According to ML-r2SCAN, ZrCuKF7 (space group Pnna) has a hole mass of 36 m_e.
According to ML-r2SCAN+U, Mg6Mn2Te4Pd3PtO24 (space group Pc) has a hole mass of 9.3 m_e.
According to ML-r2SCAN, Ga4MgSi4C8 (space group I-4) has a hole mass of 0.93 m_e.
According to ML-r2SCAN, Cd2(BO3)F (space group R-3c) has a hole mass of 2.85 m_e.
At the ML-r2SCAN+rVV10 level, Rb2AsBr5 (space group I4mm) shows a hole mass of 1.92 m_e.
At the ML-r2SCAN level, Ca16Sn15SiO48 (space group P-1) shows a hole mass of 4.3 m_e.
At the ML-HSE06 with spin-orbit coupling where it matters, averaged at 300 K, over all directions level, Zn2Mg5BSbO7 (space group Pmm2) (carriers: holes) shows a mean hole mass in HSE06 of 0.56 mₑ.
According to ML-r2SCAN+U, WVZn2O6 (space group C2) has a hole mass of 4.5 m_e.
According to ML-r2SCAN+rVV10, C22H42Si2 (space group P-1) has a hole mass of 6.6 m_e.
According to ML-r2SCAN+rVV10, SnInAlTe2S2 (space group P-1) has a hole mass of 0.63 m_e.
According to ML-HSE06 with spin-orbit coupling where it matters, averaged at 300 K, over all directions, WCdS4 (space group P-6m2) (carriers: holes) has a mean hole mass in HSE06 of 0.77 mₑ.
According to ML-r2SCAN, Y2TiO5 (space group Cmc21) has a hole mass of 2.46 m_e.